Properties predicted by machine learning (not simulated directly):

We ran ML-r²SCAN+rVV10 on aluminum boron silicon oxide glass (Al0.65B0.28Si0.07O1.535) (remark: a learned potential made the glass) and found that its tensile modulus is 115 GPa.

We ran ML-r²SCAN+rVV10 on amorphous Si95Zr5 oxynitride with 29% N (remark: a learned potential made the glass) and found that its tensile modulus is 114 GPa.

When amorphous Co77Nb14Ta9 is calculated with ML-r²SCAN (remark: a learned potential made the glass; the modulus is about 15% above a fully relaxed glass's), the tensile modulus is 161 GPa.

We ran ML-r²SCAN+rVV10 on amorphous N68Si25Hf7 oxynitride with 50% N (remark: a learned potential made the glass) and found that its tensile modulus is 63 GPa.

When SiN0.887 glass (density 2.354 g/cm³) is calculated with ML-r²SCAN+rVV10 (remark: a learned potential made the glass), the tensile modulus is 158 GPa.

We ran ML-r²SCAN on amorphous Co69B19C12 (remark: a learned potential made the glass; the modulus is about 15% above a fully relaxed glass's) and found that its tensile modulus is 192 GPa.

We ran ML-r²SCAN+rVV10 on amorphous Ga42Zr25Sn23Zn10 oxide (remark: a learned potential made the glass) and found that its tensile modulus is 123 GPa.

When In-doped Bi2O3 glass (5 cation % In) is calculated with ML-r²SCAN+rVV10 (remark: a learned potential made the glass), the tensile modulus is 41 GPa.

We ran ML-r²SCAN+rVV10 on Al-Mg-Ge-O glass (cation ratio Al:Mg:Ge = 82:13:5) (remark: a learned potential made the glass) and found that its tensile modulus is 151 GPa.

When Mo-Nb-Te glass (14 at.% Nb and 10 at.% Te, balance Mo) is calculated with ML-r²SCAN (remark: a learned potential made the glass; the modulus is about 15% above a fully relaxed glass's), the tensile modulus is 137 GPa.

We ran ML-r²SCAN on glassy Ni-B-Co (21 at.% B and 16 at.% Co, balance Ni) (remark: a learned potential made the glass; the modulus is about 15% above a fully relaxed glass's) and found that its tensile modulus is 141 GPa.

We ran ML-r²SCAN+rVV10 on amorphous Ti68La22Sc10 oxide (remark: a learned potential made the glass) and found that its tensile modulus is 112 GPa.

We ran ML-r²SCAN+rVV10 on amorphous Mg52B48 oxide (remark: a learned potential made the glass) and found that its tensile modulus is 90 GPa.

We ran ML-r²SCAN+rVV10 on indium gallium aluminum zinc oxide glass (In0.6Ga0.25Al0.08Zn0.07O1.465) (remark: a learned potential made the glass) and found that its tensile modulus is 110 GPa.

When Si37.7Ca3.7O17.6N41 glass is calculated with ML-r²SCAN+rVV10 (remark: a learned potential made the glass), the tensile modulus is 183 GPa.

We ran ML-r²SCAN+rVV10 on Te-Ge-Sb-As glass (26 at.% Ge, 21 at.% Sb and 20 at.% As, balance Te) (remark: a learned potential made the glass) and found that its tensile modulus is 29 GPa.

When Si0.059C0.941:H glass (15 at.% H, density 2.399 g/cm³) is calculated with ML-r²SCAN+rVV10 (remark: a learned potential made the glass), the tensile modulus is 284 GPa.

We ran ML-r²SCAN+rVV10 on Mo-B glass (45 at.% B, balance Mo, density 1.956 g/cm³) (remark: a learned potential made the glass) and found that its tensile modulus is 252 GPa.

When Si25.5Al9.9B3.7Ba2.1O30N28.9 glass is calculated with ML-r²SCAN+rVV10 (remark: a learned potential made the glass), the tensile modulus is 140 GPa.

We ran ML-r²SCAN+rVV10 on amorphous Ga26Te74 (remark: a learned potential made the glass) and found that its tensile modulus is 23 GPa.

We ran ML-r²SCAN+rVV10 on Si-Ge-Te glass (18 at.% Ge and 14 at.% Te, balance Si) (remark: a learned potential made the glass) and found that its tensile modulus is 76 GPa.

We ran ML-r²SCAN+rVV10 on amorphous Ge28Ag9Te28Se35 (remark: a learned potential made the glass) and found that its tensile modulus is 24 GPa.

We ran ML-r²SCAN+rVV10 on amorphous Si62B27Mg11 oxide (remark: a learned potential made the glass) and found that its tensile modulus is 56 GPa.

When Ga42.9O42.9N14.3 glass is calculated with ML-r²SCAN+rVV10 (remark: a learned potential made the glass), the tensile modulus is 126 GPa.